# Neural-network predictions for real and hypothetical materials (not simulated directly)

Within ML-r²SCANh, ZrSrTeO6 (space group #163) is found to have an electronic permittivity of 3.27.

Within ML-r²SCAN with HSE06's shift, amorphous HfO2–La2O3 (71 mol% HfO2, 29 mol% La2O3) (remark: a learned potential made the glass; this method failed a lab check) is found to have an estimated Tauc gap of 5.43 eV.

Within ML-r2SCAN, CuS on a Ge (100) substrate is found to have an interface energy of 0.33 J/m².

the interface of Si0.03125Ge0.96875 with Si0.59375Ge0.40625, strained to AlAs (110) was studied in ML-HSE06 + SOC (remark: this method failed a lab check), where its hole barrier from the first layer into the second equals 0.36 eV.

The (010) surface plane of SnBa3Br2Cl6 (space group #31) was studied in ML-r2SCAN, where its ionization potential equals 6.44 eV.

The (0001) surface plane of Cu7NiGe11Pt7 (space group #156) was studied in ML-RPBE, where its adsorption energy of N by RPBE equals 1.33 eV.

Within ML-r2SCAN, SmCsAs2P2S17 (space group #4) is found to have a shear modulus of 7.2 GPa.

The (11-3) surface plane of SnPdAg2F8 (space group #2) (from the bulk band edges) was studied in ML-HSE06, where its ionization potential equals 7.95 eV.

Within ML-r²SCAN+rVV10, an isolated Ir impurity in bismuth (space group #12) is found to have a heat of solution from its element of 1.47 eV.

Within ML-r²SCAN with HSE06 band edges, a Si substitutional on Al in aluminum tetraoxycarbide (space group #36) (under the most favorable growth conditions for the defect) (remark: further charges may be stable) is found to have a formation energy with Fermi level in mid gap of 0.90 eV.

Ga3Hf (space group #194) was studied in ML-r2SCAN, where its formation energy equals -0.35 eV/atom.

Within ML-r²SCAN+rVV10, C15H19ClO3 (space group P-1) is found to have a formation energy of -0.22 eV/atom.